Predictions of a model fitted to DFT (not calculations)

crystal; symmetry; method; remark; maximum zone-center phonon frequency (no LO-TO splitting) [1/cm]
Ba5Ru2O9Cl2; P63/mmc; ML-DFT-r2SCAN; without LO-TO splitting; 767
C24H32N8O6S2; P-1, triclinic; ML-DFT-r2SCAN; without LO-TO splitting; 3257
Ag5Sc4Si4O16F; I-4, tetragonal; ML-DFT-r2SCAN; without LO-TO splitting; 956
Y4Mg4PdAu7; P4mm, tetragonal; ML-DFT-r2SCAN; without LO-TO splitting; 225
Ce3TeO8; P2/c, monoclinic; ML-DFT-HSE06; without LO-TO splitting; 680
SrTiMn2O6; P-1, triclinic; ML-r2SCAN+U; without LO-TO splitting; 730
CaCo3Ge4O12; P1, triclinic; ML-r2SCAN+U; without LO-TO splitting; 848
Ge5WO13; P-1, triclinic; ML-DFT-HSE06; without LO-TO splitting; 940